Estimates, from a fitted model

# ML-estimated melting point T_m [kelvin]; ML-estimated energy of formation [eV/at.]; ML-estimated thermal conductivity [W/(m K)]
Li3GdCl6, 830 -2.31 1.22
Ca3Al2P4, 1700 -1.16 3.19
TlS3, 640 -0.16 0.91
Na2ZnO2 (P2_12_12_1, no. 19), 1300 -1.66 4.23
Ni0.93S0.98O0.02, 1400 -0.50 12.5
CoSi2O5, 1500 -2.66 4.52
Cs3CeI6, 910 -1.77 0.481
AgO2, 880 0.08 13.6
Cs2SeBr6, 900 -1.08 0.498
CdGeN2, 1600 -0.13 21.0
Cs0.32Rb1.68TeBr6 (Fm-3m, no. 225), 960 -1.17 0.423
Ge3P2Pt, 1100 -0.36 5.8
K3PrI6, 850 -1.68 0.54
Er26Ni8Sn9 (P4/mbm, no. 127), 1500 -0.64 4.21
Pb2SbO2I3, 830 -0.92 0.59
Ag8SiSe6, 1100 -0.23 0.247
Ag2LiSb, 960 -0.25 21.5
I2O7, 460 -0.14 5.6
YbLa, 1100 -0.04 15.4
LuAg, 1500 -0.28 43.3
O3Ni, 890 -0.46 14.7
Cs2La2MnS6, 1400 -1.88 0.80
Ba0.24Sr0.76F2, 1600 -4.22 3.49
SrRbF3, 1400 -3.67 2.37